# Approximate values from a learned model for materials that may not exist

Q: What does ML-DFT (r2SCAN) give for the In2Mn(110) surface in Fd-3m?
A: The ΔE_NH3* (r2SCAN) is -0.7 eV.

Task: estimate the ML-RPBE result for the U4Tc7Ge6(100) surface in Im-3m.
Answer: ΔE_H (RPBE) -0.7 eV